This document contains no calculations or measurements, only machine-learned estimates of what each named method would give. Some random noise has been added.

For a system consisting of a single B2Zn2V defect in diamond-cubic Ge (Fd-3m), the ML-HSE overall cluster binding energy (all species neutral, positive when more stable than the fully separated parts) is about 2.0 eV.
ML-HSE sequential binding energy (energy with which the preformed neutral cluster holds one further neutral interstitial) for the H_i defect held at a vacant site bordered by two Te in substitutional positions in diamond cubic Si (Fd-3m): 2.5 eV.
Entry for a substitutional yttrium impurity next to interstitial iron in diamond-cubic Ge: ML-HSE pairing energy (energy cost of separating the pair) for neutral pair from neutral constituents = about 2.2 eV.
Estimated interstitial binding energy (relative to the existing neutral cluster and a distant neutral interstitial, positive if bound) for interstitial O trapped by a vacant site bordered by two In in substitutional positions in Si (silicon) (ML-HSE): about 1.9 eV.
In the ML-HSE description of F_Si-S_Si in diamond cubic Si, the pairing energy (positive if bound) for neutral pair from neutral constituents is about 2.7 eV.
